Estimates for ideal, clean interfaces

ML-estimated r²SCAN+rVV10 run on P6222 NbGe2(10-11) on P4/nmm ZrS(001) finished: work of separation (WoS) = 1.05 J/m²
ML-estimated r²SCAN+rVV10 run on tetragonal BaTiO3 (110) deposited on AlAs (110) finished: work of separation (WoS) = 1.66 J/m²
ML-estimated r²SCAN+rVV10 run on Mo3Si (111) deposited on Ga (001) finished: work of separation (WoS) = 3.43 J/m²
ML-estimated r²SCAN+rVV10 run on Ce(111) on BeO(11−20) (wurtzite structure) (remark: this method failed a lab check: a work of adhesion's change between two substrates) finished: interfacial cleavage energy = 1.06 J/m²
ML-estimated r²SCAN+rVV10 run on Al (110) deposited on Hf3Si2 (100) finished: work of separation (WoS) = 3.27 J/m²
ML-estimated r²SCAN+rVV10 run on YAg (111) deposited on TaRu (101) finished: work of separation (WoS) = 3.02 J/m²
ML-estimated r²SCAN+rVV10 run on TaTe4 (110) deposited on NbP (103) finished: work of separation (WoS) = 0.68 J/m²
ML-estimated r²SCAN+rVV10 run on PrMg (110) deposited on LaFeO3 (100) (remark: this method failed a lab check: work of separation) finished: work of separation (WoS) = 2.47 J/m²
ML-estimated r²SCAN+rVV10 run on Au (110) deposited on V6Si5 (110) finished: work of separation (WoS) = 2.75 J/m²
ML-estimated r²SCAN+rVV10 run on Ti2AlC (0001) deposited on ScSi (111) finished: work of separation (WoS) = 3.43 J/m²
ML-estimated r²SCAN+rVV10 run on P63/mmc Ta2GaC(0001) on P-3m1 NiTe2(0001) finished: work of separation (WoS) = 2.61 J/m²
ML-estimated r²SCAN+rVV10 run on W5Si3 (110) deposited on HfB2 (10-11) finished: work of separation (WoS) = 3.66 J/m²
ML-estimated r²SCAN+rVV10 run on Mo2GaC (0001) deposited on monoclinic MoO2 (10-1) finished: work of separation (WoS) = 3.23 J/m²
ML-estimated r²SCAN+rVV10 run on Mo3Si (100) deposited on BaTe2 (112) (remark: this method failed a lab check: work of separation) finished: work of separation (WoS) = 1.96 J/m²
ML-estimated r²SCAN+rVV10 run on P42/mmc PtS(110) on Pna21 ZnSiN2(100) finished: work of separation (WoS) = 1.96 J/m²
ML-estimated r²SCAN+rVV10 run on NbB2 (10-11) deposited on Bi2O2Te (103) (remark: this method failed a lab check: work of separation) finished: work of separation (WoS) = 1.68 J/m²
ML-estimated r²SCAN+rVV10 run on CuAl (11-2) deposited on Nb4AlC3 (0001) finished: work of separation (WoS) = 3.81 J/m²
ML-estimated r²SCAN+rVV10 run on NiGe (001) deposited on PbO (100) (remark: this method failed a lab check: work of separation) finished: work of separation (WoS) = 0.49 J/m²
ML-estimated r²SCAN+rVV10 run on Hf (0001) deposited on Cu2GeTe3 (121) finished: work of separation (WoS) = 2.63 J/m²
ML-estimated r²SCAN+rVV10 run on Zn (0001)/KTaO3 (110) (remark: this method failed a lab check: a work of adhesion's change between two substrates) finished: interfacial cleavage energy = 0.61 J/m²
ML-estimated r²SCAN+rVV10 run on Pm-3m TiRe(100) on C2/m Ni3Sn4(001) finished: work of separation (WoS) = 3.51 J/m²
ML-estimated r²SCAN+rVV10 run on hexagonal C (0001) deposited on YZn (100) finished: work of separation (WoS) = 1.35 J/m²
ML-estimated r²SCAN+rVV10 run on Sr2PdO3 (001) deposited on Ag2BaSnS4 (010) finished: work of separation (WoS) = 0.41 J/m²
ML-estimated r²SCAN+rVV10 run on Ru5Si3 (100) deposited on tetragonal YSi2 (103) finished: work of separation (WoS) = 4.09 J/m²